crystal & functional & remark & ideal work of separation [J/m²] \\
\hline
Fd-3m ZnAl2S4(100) on Pnma SrSnO3(001) & ML-r2SCAN+rVV10 & this method failed a lab check & 1.74 \\
Sn(100)/Ni3Sn4(20-1) stack, fit 2 & ML-r2SCAN+rVV10 & this method failed a lab check & 1.67 \\
Al(100)/HfPdSn(110) stack & ML-r2SCAN+rVV10 & this method failed a lab check & 2.60 \\
LaMg(110)/La4Ti3O12(0001) stack & ML-r2SCAN+rVV10 & this method failed a lab check & 1.96 \\
Ag2MoO4(110)/Al5C3N(0001) stack & ML-r2SCAN+rVV10 & this method failed a lab check & 1.09 \\
TiGa3(101)/SiO2(001) [I-42d] stack, fit 2 & ML-r2SCAN+rVV10 & this method failed a lab check & 1.89 \\
YGe(001)/SrTiO3(100) stack & ML-r2SCAN+rVV10 & this method failed a lab check & 1.78 \\
cubic CdSe(110)/CuAu(101) stack & ML-r2SCAN+rVV10 & this method failed a lab check & 1.14 \\